Estimated by a model fitted to DFT

Compound & Symmetry & System & Method & Remark & Result \\
\hline
m-hafnium(IV) oxide & - & complex formed by substitutional Li on the Hf site and substitutional La on the Hf site & ML-DFT-HSE06 & - & association energy (energy released on pairing) for Fermi level at the conduction band minimum -0.22 eV \\
hexagonal gallium mononitride & - & complex formed by interstitial N and an interstitial Cr atom & ML-DFT-HSE06 & shallow levels aren't counted & transition level ε(0/+) measured from the VBM 2.47 eV \\
monoclinic gallium sesquioxide & - & complex formed by an interstitial vanadium atom and substitutional Li on the Ga site & surrogate DFT-HSE06 & shallow levels aren't counted & transition level ε(−/0) measured from the VBM 4.08 eV \\
α-quartz germanium(IV) oxide & #152 & interstitial B (B$_{\mathrm{i}}$) diffusion, triply positive & ML-predicted DFT-r2SCAN & - & migration barrier 0.79 eV \\
fluorite-type nickel disilicide & #225 & migration of the Ti$_{\mathrm{Si}}$–Vac$_{\mathrm{Si}}$ pair & ML-estimated DFT-r2SCAN & - & migration barrier 1.76 eV \\
4H-carborundum & #186 & complex formed by an interstitial Cl atom and substitutional vanadium on the Si site & ML-predicted DFT-HSE06 & - & association energy (energy released on pairing) for neutral defects 2.78 eV \\
diamond-cubic germanium & #227 & migration of the P$_{\mathrm{Ge}}$–Vac$_{\mathrm{Ge}}$ pair, singly negative & ML-predicted DFT-r2SCAN & - & migration barrier 1.62 eV \\
elemental silicon-I & - & complex formed by an interstitial Fe atom and substitutional Te & surrogate DFT-HSE06 & - & association energy (energy released on pairing) for (Te$_{\mathrm{Si}}$-Fe$_{\mathrm{i}}$)$^{0}$ from Te$_{\mathrm{Si}}^{0}$ + Fe$_{\mathrm{i}}^{0}$ 0.43 eV \\
2H-tungsten(IV) selenide & - & complex formed by substitutional F on the Se site and substitutional Cl on the Se site & ML-predicted DFT-HSE06 & - & association energy (energy released on pairing) for neutral defects 0.77 eV \\
m-zirconium(IV) oxide & - & complex formed by substitutional W on the Zr site and substitutional Si on the Zr site & ML-DFT-HSE06 & shallow levels aren't counted & transition level ε(+/2+) measured down from the CBM 1.97 eV \\
fluorite-type calcium difluoride & #225 & interstitial In (In$_{\mathrm{i}}$) diffusion, singly positive & surrogate DFT-r2SCAN & - & migration barrier 1.27 eV \\
α-aluminum(III) oxide & - & complex formed by substitutional Sn on the Al site and substitutional C on the Al site & ML-estimated DFT-HSE06 & - & association energy (energy released on pairing) for (C$_{\mathrm{Al}}$-Sn$_{\mathrm{Al}}$)$^{2-}$ from C$_{\mathrm{Al}}^{-}$ + Sn$_{\mathrm{Al}}^{-}$ 2.34 eV \\